# Output of a DFT surrogate for possibly hypothetical materials (not calculations)

Crystal, Symmetry, Case, Method, Remark, Result
Co-Ru compound CoRu₃, Cmmm, (001) surface plane, ML-r²SCAN, -, work function 4.7 eV
Y4Al2O, C2/m, -, ML-r²SCAN, -, formation energy -1.1 eV per atom
interface between BaSi₆ and gallium arsenide (001), -, -, ML-r²SCAN, -, interface energy -0.6 J/m²
sodium chromium titanium oxide (NaCrTi₂O₆), C2/c, (101) surface plane, ML-r²SCAN+U+rVV10, -, ionization energy 5.7 eV
face-centered cubic gold, -, dilute-limit Al incorporation, ML-r²SCAN, -, heat of solution from its element -0.8 eV
Mn4Ni, C2/c, (010) surface, ML-r²SCAN+rVV10, -, surface energy 2.1 J/m²
C₁₂H₁₄N₂O₂S₄, P2₁/c, -, ML-HSE06, -, electronic permittivity 3.2
LaP2O2N3, P21/c, -, ML-r²SCAN, -, bulk modulus 135 GPa
film of CuZn(110) on potassium tantalate (110), -, -, ML-r²SCAN+rVV10 with HSE06 band edges, -, electron barrier -0.3 eV
Zr6RuAl2, P-62m, -, ML-r²SCAN, -, plasma frequency 3.5 eV
calcium(111) [Fm3̄m]/Gd₃BiO₃(001) [C2/m], -, -, ML-r²SCAN+rVV10 with HSE06 band edges, this method failed a lab check; 4f levels left out, electron barrier 0.6 eV
Zn2Si2SbAs3, C2, Fe on Zn's site, ML-r²SCAN with HSE06 band edges, further charges may be stable, transition level above valence band (+1/0) 0.1 eV
C2S (Ca₂SiO₄), I4/mmm, Nb(Si), ML-HSE06, further charges may be stable, transition level above valence band (0/-1) 5.0 eV
LuTh2Ga3CuSi2, P-6m2, -, "ML-r²SCAN, quasi-harmonic to first order", -, mean linear thermal expansion at 300 K by r2SCAN 12 10⁻⁶/K
crystalline MoZr on amorphous HfO2, -, -, ML-r²SCAN, a learned potential made the glass; this method failed a lab check, effective work function 3.6 eV
HgCd2Se3, P3m1, -, ML-r²SCAN, -, estimated band gap 0.3 eV
Zr₁₅.₅La₁₄.₄B₇O₆₃.₁ glass, -, -, ML-r²SCAN+rVV10, a learned potential made the glass, formation energy -3.6 eV/atom
ruthenium diselenide (100) [Pa3̄]/hafnium triselenide (101̄) [P2₁/m] stack, -, -, ML-r²SCAN+rVV10, this method failed a lab check, work of separation 0.8 J/m²
Zn2SeO, P3m1, N on O's site, ML-r²SCAN with HSE06 band edges, further charges may be stable, transition level above valence band (0/-1) 0.3 eV
TiIrF6, R-3, -, ML-r²SCAN+U, -, shear modulus 25 GPa
zirconium vanadium germanide (ZrVGe₂), Immm, -, ML-r²SCAN, -, phonon-limited resistivity at 300 K 81 μΩ cm
Nb3Au on amorphous HfO2 with 2 O/nm² between them, -, -, ML-r²SCAN, a learned potential made the glass, unrelaxed work of separation 3.0 J/m²
rubidium hexafluoroarsenate (RbAsF₆), C2/c, -, ML-r²SCAN, -, hole mass 27 m_e
LiEr3In4, Im-3m, (100) surface, ML-r²SCAN+rVV10, -, surface energy 1.3 J/m²